Properties predicted by machine learning for real and hypothetical materials (not calculations)

At the ML-r²SCAN level, Y3Pt2Zn4 (space group C2/m) shows a plasma frequency ωp of 4.23 eV.